Output of a DFT surrogate for known or invented materials (not first-principles results).

ML-r2SCAN+rVV10 run on rhombohedral ZnTiO3(0001)/cubic K2Te(110) junction, lattice match 3 finished: shortest film–substrate distance = 2.54 Å
ML-r2SCAN+rVV10 run on tetragonal CuAl2(110)/rhombohedral PdCoO2(0001) junction finished: shortest film–substrate distance = 2.36 Å